Rough figures, taken from calculations and perturbed at random

α-quartz SiO2, C in place of one Si atom next to a Mg_Si substitution; approximate HSE06 (remark: C_Si–Mg_Si can rearrange into a lower defect); charge transition level (-1/-2) below the conduction band minimum 4.44 eV
cubic diamond (C), As at a site normally held by C and the Mg-on-C substitution on neighbouring sites; approximate HSE06; energy of the 0/-1 transition below the conduction band bottom 1.44 eV
α-Al2O3 (R-3c), O_i interstitial; approximate HSE06 (remark: the host may rearrange around O_i(+2)); +2/+1 thermodynamic level below the CBM 8.15 eV
Hf0.5Zr0.5O2 in hafnia's polar orthorhombic form, with Hf and Zr in alternate (001) planes, substitutional La on the Hf site with one La atom in place of a host Zr atom as its nearest neighbour; approximate HSE06 (remark: the host may rearrange around La_Hf–La_Zr(+1)); ε(+1/0) measured down from the conduction band edge 5.07 eV
InGaZnO4 (P2/m), missing Ga atom beside a Li_Zn substitution, an ordered alloy; approximate HSE06 (remark: Li_Zn–v_Ga(0) can rearrange into a lower defect; the host may rearrange around Li_Zn–v_Ga(-1); Li_Zn–v_Ga can rearrange into a lower defect); E_C − ε(0/-1) 1.12 eV
hexagonal La2O3 (P-3m1), V_O defect next to a single Hf atom replacing La; approximate HSE06; transition level below conduction band (+2/+1) 0.62 eV
β-Si3N4, first-neighbour pair formed by an extra O atom between lattice sites and B occupying one Si site; approximate HSE06 (remark: B_Si–O_i(0) can rearrange into a lower defect; B_Si–O_i can rearrange into a lower defect); CBM-referenced depth of ε(0/-1) 4.1 eV
silicon, As_Si-Pt_Si complex; approximate HSE06; transition level below conduction band (0/-1) 0.02 eV
h-BN (P63/mmc), first-neighbour pair formed by the C-on-B substitution and one C atom in place of a host B atom; approximate HSE06; transition level below conduction band (+1/0) 1.85 eV
cubic AlAs, nearest-neighbour pair of the O_As substitutional defect and the Al vacancy; approximate HSE06; transition level below conduction band (+1/0) 1.84 eV
wurtzite AlN, O atom occupying a N site paired with a N_i interstitial; approximate HSE06 (remark: O_N–N_i(+3) is lower with its parts further apart; the host may rearrange around O_N–N_i(+3); O_N–N_i(+2) is lower with its parts further apart; the host may rearrange around O_N–N_i(+2)); charge transition level (+3/+2) below the conduction band minimum 6.31 eV
monoclinic ZrO2 (P21/c), extra, interstitial F atom paired with a H interstitial; approximate HSE06 (remark: F_i–H_i can rearrange into a lower defect); E_C − ε(+1/0) 4.48 eV